Surrogate-model predictions

cubic AcH2(111) deposited on cubic NiAl(111) by estimated r²SCAN+rVV10 => work of separation per unit area 2.91 J/m²
rhombohedral Sb2Te3(0001) deposited on rhombohedral RbSmO2(0001) by estimated r²SCAN+rVV10 => work of separation per unit area 0.31 J/m²
orthorhombic Bi2S3(100) deposited on cubic LiBr(100) by estimated r²SCAN+rVV10 => work of separation per unit area 0.29 J/m²
Pm-3m Ni3Ge(100) on I4/mcm CuAl2(110) by estimated r²SCAN+rVV10 => work of separation per unit area 4.92 J/m²
Cmc21 BaZnF4(110) on Fd-3m C(111) by estimated r²SCAN+rVV10 => work of separation per unit area 1.2 J/m²
cubic LaRh2(110) deposited on hexagonal Ti2AlC(0001) by estimated r²SCAN+rVV10 => work of separation per unit area 4.19 J/m²
trigonal HfS2(0001) deposited on cubic SiC2N4(111) by estimated r²SCAN+rVV10 => work of separation per unit area 0.57 J/m²
orthorhombic Nb5B6(010) deposited on cubic LaTe(100) by estimated r²SCAN+rVV10 => work of separation per unit area 2.33 J/m²
Pnma Cr3C2(001) on Fm-3m Al(110) by estimated r²SCAN+rVV10 => work of separation per unit area 3.47 J/m²
anti-ThCr2Si2-type La2BiO2(101) deposited on monoclinic CoGe(110) by estimated r²SCAN+rVV10 => work of separation per unit area 1.67 J/m²
rhombohedral RbTmO2(0001) deposited on orthorhombic Sr2PdO3(001) by estimated r²SCAN+rVV10 => work of separation per unit area 0.31 J/m²
hexagonal GaN(10-10) deposited on cubic SrMnO3(111) by estimated r²SCAN+rVV10 => work of separation per unit area 2.23 J/m²